Surrogate-model predictions

Co migration by the interstitial mechanism in ZrO2 in P21/c (monoclinic, charge 0) was studied in estimated HSE06 hybrid DFT, where its migration barrier equals 2.03 eV.
Within ML-predicted r2SCAN meta-GGA, Co migration by the interstitial mechanism in TiO2 in I41/amd (anatase, charge +2) is found to have a migration barrier of 0.72 eV.